These notes report only estimates from a machine-learned model of what the named methods would give, not calculations or measurements. Some random noise has been added.

Our ML-predicted HSE06 hybrid DFT estimate of the binding energy (positive if they attract) (between neutral defects) for a nearest-neighbor Sc_Si–Feᵢ pair in silicon is 1.96 eV.
Property: dopant segregation energy (positive if the dopant prefers the semiconductor interior to every interface site); system: the Cl interstitial at the buried interface of YGe-covered Si(110) (remark: an idealized interface); ML-predicted r2SCAN meta-GGA value: -3.1 eV.
As for the Ru(0001)/HfO2(111) (baddeleyite type) stack with 4.1e14 O atoms per square centimetre between the layers (remark: not checked against measurements), the relaxed work of separation (cost per unit area of detaching the film, with the impurity on the more favourable face) with ML-predicted r2SCAN meta-GGA comes out at 1.0 J m-2.
What does ML-predicted HSE06 hybrid DFT give for the binding energy Eb (neutral defects, isolated defects minus complex) of the Ge_Si-Cl_Si complex in diamond cubic elemental silicon (Fd-3m, no. 227)? 0.4 eV.
The ML-predicted HSE06 hybrid DFT prediction for the binding energy E_b (isolated defects minus complex) for neutral defects of a vacancy of Mo next to Bi on Mo's site in 2H-MoS2 (P63/mmc) is 1.0 eV.
What does ML-predicted r²SCAN+rVV10 give for the work of adhesion (energy per area to part the interface into relaxed surfaces, leaving the impurity where the energy is lower) of an overlayer of Ag(111) on Al2O3(0001) (corundum type) with H at a dose of 7.3e14 cm^-2 at the buried interface (remark: this method failed a lab check: a work of adhesion's change between two substrates)? 0.4 J m-2.
We report the ML-predicted r2SCAN meta-GGA work of separation for the interface between Pd(111) and ζ-Fe2N-structured Mo2C(101) containing 8.3e14 atoms/cm² of F (remark: not checked against measurements) as about 0.57 J m-2.
The ML-predicted HSE06 hybrid DFT value of the binding energy of the complex for neutral pair from neutral constituents (energy released on pairing) for Cr on W's site next to interstitial Nb in 2H-WSe2 (P63/mmc) is 2.80 eV.
Property: segregation energy; system: interstitial H at the interface between a-ScTaO4 and SiGe(001) (remark: an idealized interface; a learned potential made the glass); ML-predicted r2SCAN meta-GGA value: -1.3 eV.
Turning to the interface between Ag(111) and Ti-ended Mn5Si3-structured Ti5Si3(10-11) containing N at a coverage of 1 ML (remark: not checked against measurements), the ML-predicted r2SCAN meta-GGA work of separation (relaxed separated slabs minus the joined interface, per unit area, with the impurity on its preferred side) amounts to 0.23 J m-2.
Question: For the (Ag_{i}–Y_{Si}) defect complex in zinc-blende SiGe (F-43m, chemically ordered alloy), what is the E_b (positive means attraction) for neutral defects in ML-predicted HSE06 hybrid DFT? Answer: 2.64 eV.
For Sn at a site normally held by Ge at the buried interface of Nb3Ge (A15)-covered Ge(111) (remark: an idealized interface), the segregation energy (dopant energy at the best interface site minus that inside the semiconductor) expected from ML-predicted r2SCAN meta-GGA is -0.05 eV.
The ML-predicted HSE06 hybrid DFT value of the interstitial-to-cluster binding energy for the defect in diamond cubic Si (Fd-3m) made by adding interstitial Al to a vacant site bordered by one Te in substitutional positions (remark: all defects neutral) is 5.2 eV.
The binding energy (positive if they attract) (between neutral defects) that ML-predicted HSE06 hybrid DFT assigns to a platinum interstitial next to a nickel interstitial (Pt_i–Ni_i) in bixbyite In2O3 is 1.4 eV.
For a system consisting of Sn(100) on molybdenum disilicide-structured WSi2(001) with 7.8e14 O atoms per square centimetre where the two meet (remark: this method has passed no lab check, and failed one on pairs that react), the ML-predicted r²SCAN+rVV10 film-substrate work of separation (including relaxation, with the impurity remaining on the surface where it is more stable) is 1.6 J m-2.
At the ML-predicted HSE06 hybrid DFT level, the binding energy (positive = bound) for neutral defects for a vacancy of Ga next to interstitial C in zinc-blende GaSb (F-43m) is 1.96 eV.
This section concerns a vacancy of Si next to Sr on Si's site in ZrSiO4 (I41/amd), whose complex binding energy (energy released on pairing) for neutral defects in ML-predicted HSE06 hybrid DFT is 1.9 eV.
